These calculated values have been blurred a little, so none is exact.

The value we adopt for the approximate DFT-HSE06 binding energy (positive if they attract) (between neutral defects) of the complex formed by substitutional In on the Hf site and substitutional Lu on the Hf site in monoclinic HfO<sub>2</sub> (remark: the host may rearrange around In_Hf–Lu_Hf(0)) is 0.8 eV.
[approximate DFT-HSE06] The binding energy (positive if they attract) (between neutral defects) for the complex formed by substitutional La on the Hf site and the H interstitial in HfSiO<sub>4</sub> (I4<sub>1</sub>/amd) is 6.0 eV.
The approximate DFT-HSE06 value of the binding energy (positive if they attract) (between neutral defects) for the complex formed by substitutional P on the Si site and the N interstitial in 4H-SiC (P6<sub>3</sub>mc) (remark: N_i can rearrange into a lower defect) is 2.26 eV.
With the approximate DFT-HSE06 functional, the binding energy (positive if they attract) (between neutral defects) for Mg on Ga's site next to Sn on Ga's site in zinc-blende GaAs (F-43m) works out to 1.2 eV.
For the complex formed by substitutional Al on the Hf site and substitutional F on the O site in monoclinic HfO<sub>2</sub> (P2<sub>1</sub>/c), approximate DFT-HSE06 gives the binding energy (positive if they attract) (between neutral defects) as 5.27 eV.
The table lists the approximate DFT-HSE06 binding energy (positive if they attract) (between neutral defects) for the complex formed by substitutional Mg on the Si site and substitutional Zr on the Si site in alpha-quartz SiO<sub>2</sub> (P3<sub>2</sub>21) (remark: Mg_Si–Zr_Si(0) has rearranged away from the named sites; the host may rearrange around Mg_Si–Zr_Si(0); the host may rearrange around Mg_Si(0)) as 2.20 eV.
For reference, the approximate DFT-HSE06 binding energy (positive if they attract) (between neutral defects) for the complex formed by substitutional C and substitutional Sn in diamond-cubic Ge is 0.3 eV.
If you need the binding energy (positive if they attract) (between neutral defects) for the complex formed by substitutional Si on the In site and the In vacancy in CuAu-I ordered In<sub>0.5</sub>Ga<sub>0.5</sub>As (ordered alloy) (remark: v_In can rearrange into a lower defect), approximate DFT-HSE06 gives about 1.31 eV.
Based on approximate DFT-HSE06, the binding energy (positive if they attract) (between neutral defects) for the complex formed by substitutional Bi and substitutional Se in Si-I is estimated at 1.3 eV.
In this work, the binding energy (positive if they attract) (between neutral defects) for the complex formed by substitutional P on the Se site and the H interstitial in 2H-WSe<sub>2</sub> at the approximate DFT-HSE06 level is about 2.3 eV.
System: the complex formed by substitutional Mg on the Hf site and substitutional Sc on the Hf site in monoclinic HfO<sub>2</sub>; functional: approximate DFT-HSE06; binding energy (positive if they attract) (between neutral defects): 0.9 eV.
The approximate DFT-HSE06 binding energy (positive if they attract) (between neutral defects) for F on O's site next to Hf on Ga's site in beta-Ga2O3 (C2/m) is -0.13 eV.
The approximate DFT-HSE06 number for the binding energy (positive if they attract) (between neutral defects) of the complex formed by substitutional Sn on the Hf site and the Li interstitial in monoclinic HfO<sub>2</sub> (P2<sub>1</sub>/c) is about 0.9 eV.
